A fitted model's guesses for materials that may not exist (not simulated directly)

Task: estimate the ML-DFT-r2SCAN result for the GaSb(110)–Fe$_{3}$Si interface.
Answer: interface energy 2.04 J m⁻²

Q: What does ML-r²SCAN+rVV10 give for Ca(001) on ZrO2-ended BaZrO3(001) (cubic perovskite structure) (remark: this method failed a lab check)?
A: The interfacial cleavage energy is 1.27 J m⁻².

Q: What does ML-r²SCAN+rVV10 give for Li(110) deposited on β-gallia-structured Al$_{2}$O$_{3}$(100) (remark: this method failed a lab check)?
A: The interfacial cleavage energy is 0.54 J m⁻².

Q: What does ML-r²SCAN+rVV10 give for Cs$_{2}$Sb$_{3}$Te$_{6}$ [No. 12]?
A: The heat of formation is -0.48 eV per atom.